Task: estimate the ML-r²SCAN result for hexagonal Pr2Zr2Ta13Ti5 in P-6m2 (remark: 4f levels left out).
Answer: estimated E_gap 0.0 eV

Q: What does ML-r2SCAN+rVV10 with HSE06 band edges give for Ni(111) bonded to NaF(001)?
A: The Schottky barrier to the conduction band is 4.0 eV.

Task: estimate the ML-r²SCAN result for monoclinic FeNb7O19 in P2.
Answer: estimated E_gap 1.9 eV

Task: estimate the ML-HSE result for monoclinic Mg6Cd4Si5S20 in P21.
Answer: electronic contribution to the dielectric constant 4.4

Task: estimate the ML-r2SCAN+rVV10 result for orthorhombic La4GeSe2S in Imma.
Answer: E_f -2.1 eV per atom

Task: estimate the ML-HSE result for tetragonal Sr2IrN in P4/mmm.
Answer: estimated E_gap 0.0 eV

Q: What does ML-r2SCAN+rVV10 give for Ag(100) (Fm-3m) on a NiBr2(0001) (R-3m) substrate (remark: this method failed a lab check)?
A: The work of separation W_sep is 0.6 J/m2.

Task: estimate the ML-r2SCAN+rVV10 result for melt-quenched amorphous silicon lanthanum strontium oxide (Si0.67La0.3Sr0.03O1.82) (remark: a learned potential made the glass).
Answer: formation energy per atom -3.3 eV per atom